Estimated by a model fitted to DFT

potassium (110)–corundum-type gallium oxide (11−20) interface | ML-estimated r2SCAN+rVV10 (remark: this method failed a lab check: a work of adhesion's change between two substrates) | work of separation 1.1 J m-2
copper indium sulfide (101) deposited on cesium dichloroiodide (01-12) | ML-estimated r2SCAN+rVV10 | work of separation 0.48 J m-2
iridium (110) deposited on FeAl6 (100) | ML-estimated r2SCAN+rVV10 | work of separation 5.45 J m-2
Rh(001) on PbO(001) (litharge structure) | ML-estimated r2SCAN+rVV10 (remark: this method failed a lab check: a work of adhesion's change between two substrates) | work of separation 1.42 J m-2
Ba2ZrS4 (001) deposited on magnesium orthosilicate (010) | ML-estimated r2SCAN+rVV10 | work of separation 1.29 J m-2
tantalum (100) deposited on niobium phosphide (103) | ML-estimated r2SCAN+rVV10 | work of separation 4.1 J m-2
cadmium diphosphide (110) deposited on bismuth tantalate (010) | ML-estimated r2SCAN+rVV10 | work of separation 0.77 J m-2
SrTl (110) deposited on ruthenium (0001) | ML-estimated r2SCAN+rVV10 | work of separation 2.55 J m-2
FeNi (001) deposited on Te3SeO8 (001) | ML-estimated r2SCAN+rVV10 (remark: this method failed a lab check: work of separation) | work of separation 2.85 J m-2
I4/m Nb5Te4(110) on I4/mmm TiGa3(001) | ML-estimated r2SCAN+rVV10 | work of separation 1.58 J m-2
hexagonal cobalt (0001) deposited on Cu3Al (001) | ML-estimated r2SCAN+rVV10 | work of separation 3.77 J m-2
hafnium dodecaboride (110) deposited on LaMg3 (110) | ML-estimated r2SCAN+rVV10 | work of separation 4.01 J m-2